Estimated by a model fitted to DFT

With ML-estimated r²SCAN+rVV10, we obtain for the YZn(100)/β-Co(110) interface a work of separation of 3.8 J m⁻².

Calculations on RuAl(110) in contact with pseudobrookite-structured Ta$_{3}$N$_{5}$(110) with ML-estimated r²SCAN+rVV10 (remark: this method failed its lab check) yield a work of separation of 2.3 J m⁻².

Calculations on the hexagonal Si$_{3}$N$_{4}$(11$\bar{2}$0)/MnO$_{2}$(100) interface with ML-estimated r²SCAN+rVV10 yield a work of separation of 2.5 J m⁻².

Calculations on the Ta$_{2}$GaC(0001)/TaC(100) interface with ML-estimated r²SCAN+rVV10 yield a work of separation of 4 J m⁻².

With ML-estimated r²SCAN+rVV10, we obtain for the SrAs(10$\bar{1}$0)/CaGa$_{2}$As$_{2}$(10$\bar{1}$4) interface a work of separation of 1 J m⁻².

Calculations on Fm-3m ThN(111) on Pbcn W2C(101) with ML-estimated r²SCAN+rVV10 yield a work of separation of 3.9 J m⁻².

Calculations on the 6H SiC(0001)B/cubic ZrO$_{2}$(111) interface with ML-estimated r²SCAN+rVV10 yield a work of separation of 2.5 J m⁻².

With ML-estimated r²SCAN+rVV10, we obtain for Fddd Ag2SeO4(001) on C2/c Al2Ge2O7(11-1) a work of separation of 1.1 J m⁻².